Crystal, Space group, Method, Spectral reflectance R(λ) at 633 nm [%]
Sr2ScS3, #164, ML-r2SCAN, 9.3
MgIr5Ga4, #123, ML-r2SCAN, 48.3
LaGa2In4, #65, ML-r2SCAN, 71.8
DyZn5Al3, #139, ML-r2SCAN, 69.1
Y6In5Sn, #65, ML-r2SCAN, 59.7
Ca2Cu7Ga, #115, ML-r2SCAN, 77.7
La2CuP3, #69, ML-r2SCAN, 43.6
LaAl2, #74, ML-r2SCAN, 58.0
SZn4, #74, ML-r2SCAN, 60.1
Y3MgZn2, #123, ML-r2SCAN, 53.6
La3In2As4, #12, ML-r2SCAN, 38.8
CaPtIn, #189, ML-r2SCAN, 63.6
CaNiAu4, #216, ML-r2SCAN, 63.8
Pd6InSb, #123, ML-r2SCAN, 66.6
CaLaSi4PdRu3, P-3m1, ML-r2SCAN, 45.1
CuGeSe3, #12, ML-r²SCAN+rVV10, 32.5
SrCaLaSn4Pd8Ru, #129, ML-r2SCAN, 54.5
La2U4Zn5In6Pd4, #38, ML-r2SCAN, 58.8
CeBiCd2Pd2O2, P4mm, ML-r2SCAN, 37.5
Zr3PtIr2In2Al, R-3m, ML-r2SCAN, 48.6
ErAuSn, #189, ML-r2SCAN, 52.5
Y3CuIn4, #123, ML-r2SCAN, 56.4
InHg2Bi5Sb3, #189, ML-r²SCAN+rVV10, 71.3
Sc3RhIn2Pd3, P-62m, ML-r2SCAN, 48.1
MnRhSe4, #10, ML-r²SCAN+rVV10, 44.8
TaVPdSe6, C2/m, ML-r²SCAN+rVV10, 38.5
BaSrCuGe, #160, ML-r²SCAN+rVV10, 47.0
NbH, #194, ML-r2SCAN, 54.5
Cu8Fe2Bi, #12, ML-r2SCAN, 64.9
HfRuPd2Si, #123, ML-r2SCAN, 52.0
ScAg2In2, #8, ML-r2SCAN, 60.5
Sc6Ni5In, #71, ML-r2SCAN, 33.7